KLuW (P2/c, monoclinic) by ML-hybrid DFT (HSE06) => electronic permittivity 3.66
La₅Zn₅Cu₅Ni₉Ir₆ (Amm2, orthorhombic) by ML-DFT (r2SCAN) => bulk modulus 143 GPa
tetragonal ScPO₄(110)/Na₂MgH₄(001) (I4/mmm) stack by ML-r²SCAN+rVV10 with HSE06 band edges => valence offset (film less substrate) -3.23 eV
C₂H₈RhMoN₂O₄ (P2₁/c, monoclinic) by ML-r²SCAN+rVV10 => electron effective mass 10.4 m_e
Ta₇WGe₁₆ (P222, orthorhombic) by ML-DFT (r2SCAN) => plasma frequency 2.64 eV
K₃Ba₆Hg₃Bi₂As₅ (C2/m, monoclinic) by ML-r²SCAN and r²SCAN+rVV10 => electronic permittivity 10.1
Cmcm ScGe(010) on Fd-3m Si(110) by ML-r²SCAN+rVV10 with HSE06 band edges (remark: this method failed a lab check) => electron barrier 0.71 eV
Y₃MgSn₃ (R3, rhombohedral) by ML-DFT (r2SCAN) => bulk modulus 62 GPa
non-crystalline Cu₀.₇₉Mo₀.₂₁ by ML-DFT (r2SCAN) (remark: a learned potential made the glass) => density 9.17 g/cm³
BaₓPb₁₋ₓZrO₃ (x = 0.5)/KₓAg₁₋ₓTaO₃ (x = 0.5), (001) orientation, at the in-plane lattice constant of Ba₀.₅Sr₀.₅TiO₃ by an ML model of a dielectric-dependent hybrid + SOC (remark: this method failed a lab check) => electron barrier from the first layer into the second -0.96 eV
Ga₅Pt₂Ag (Pbam, orthorhombic) by ML-DFT (r2SCAN) => plasma frequency 5.27 eV
CsSbClF₃(001) (I-42m, tetragonal) by ML-r²SCAN+rVV10 => surface energy 0.19 J/m2
AlAs/Cd₀.₀₆₂₅Mg₀.₉₃₇₅S₀.₇₅Se₀.₂₅, (001) orientation, at the in-plane lattice constant of AlAs by ML-HSE06 + SOC (remark: this method failed a lab check) => electron barrier from the first layer into the second 0.04 eV
amorphous In₀.₆P₀.₄O₁.₁₆N₀.₅ on 4H-SiC by ML-r²SCAN with hybrid band edges (remark: a learned potential made the glass; this method failed a lab check) => electron barrier -0.87 eV
Y3ScSi4Ir4 (Pnma), (101) surface by ML-DFT (r2SCAN) => surface energy 1.52 J/m2
Pt4AgBi (F-43m), (311) surface by an ML model of the study of adsorption in HSE06 (starting from r²SCAN's structures) => adsorption energy of H by HSE06 -0.70 eV